ML-r²SCAN gives indium in nickel at 900 K a free energy of segregation to grain boundaries of -0.72 eV.
ML-r²SCAN predicts that titanium in rhodium at 500 K has a free energy of segregation to grain boundaries of -0.16 eV.
ML-r²SCAN predicts that germanium in palladium at 550 K has a free energy of segregation to grain boundaries of -0.61 eV.
ML-r²SCAN predicts that tin in gold at 850 K has a free energy of segregation to grain boundaries of -0.32 eV.
ML-r²SCAN predicts that rhenium in platinum at 450 K has a free energy of segregation to grain boundaries of -0.02 eV.
ML-r²SCAN predicts that oxygen in nickel at 850 K has a free energy of segregation to grain boundaries of -1.27 eV.
ML-r²SCAN gives strontium in platinum at 650 K a free energy of segregation to grain boundaries of -1.49 eV.
ML-r²SCAN predicts that hafnium in aluminum at 400 K has a free energy of segregation to grain boundaries of -0.35 eV.
ML-r²SCAN gives bromine in gold at 850 K a free energy of segregation to grain boundaries of -0.53 eV.
ML-r²SCAN predicts that bromine in copper at 850 K has a free energy of segregation to grain boundaries of -1.10 eV.
ML-r²SCAN gives palladium in cobalt at 450 K a free energy of segregation to grain boundaries of -0.32 eV.
ML-r²SCAN gives rhenium in molybdenum at 400 K a free energy of segregation to grain boundaries of -0.37 eV.
ML-r²SCAN gives iodine in copper at 450 K a free energy of segregation to grain boundaries of -1.31 eV.
ML-r²SCAN gives technetium in platinum at 750 K a free energy of segregation to grain boundaries of 0.02 eV.
ML-r²SCAN predicts that Ca in Ru at 850 K has a free energy of segregation to grain boundaries of -1.12 eV.
ML-r²SCAN gives Tl in Ni at 900 K a free energy of segregation to grain boundaries of -0.96 eV.